Machine-learning estimates, not calculations

| formula | method | remark | work of separation [J/m²] |
|---|---|---|---|
| P3121 BeF2(10-10) on I4/mmm Sr2TiO4(110) | ML-estimated r2SCAN+rVV10 | - | 1.49 |
| R-3c TeO3(0001) with a P4/mmm NbIr(101) overlayer | ML-estimated r2SCAN+rVV10 | this method failed a lab check: work of separation | 5.22 |
| Pm-3m NbIr3(110) with a P6/mmm ScB2(10-11) overlayer | ML-estimated r2SCAN+rVV10 | - | 4.62 |
| Fm-3m SnF3(100) with a R-3m Ca2PI(10-14) overlayer | ML-estimated r2SCAN+rVV10 | - | 0.65 |
| Fd-3m PrPt2(110) on R-3m RbPrSe2(10-14) | ML-estimated r2SCAN+rVV10 | this method failed a lab check: work of separation | 1.09 |
| Pm-3m ScAl3(110) on R-3c AlF3(11-20) | ML-estimated r2SCAN+rVV10 | this method failed a lab check: work of separation | 0.84 |
| CoAl(110)/GeO2(100) (rutile structure) interface | ML-estimated r2SCAN+rVV10 | this method failed a lab check: a work of adhesion's change between two substrates | 1.58 |
| Fm-3m VN(100) on C2/m As2Te3(100) | ML-estimated r2SCAN+rVV10 | this method failed a lab check: work of separation | 0.45 |
| Pm-3n Mo3Si(110) on Fddd Ag2SeO4(011) | ML-estimated r2SCAN+rVV10 | this method failed a lab check: work of separation | 3.3 |
| I4/mmm HfH2(101) with a Pm-3m ZrIr3(100) overlayer | ML-estimated r2SCAN+rVV10 | - | 4.59 |
| CuZn(110)/HfSi2(111) (C49 structure) interface | ML-estimated r2SCAN+rVV10 | this method has passed no lab check, and failed one on pairs that react | 2.57 |
| P4/nmm BaHI(001) with a P-31m CdAs2O6(10-10) overlayer | ML-estimated r2SCAN+rVV10 | - | 0.54 |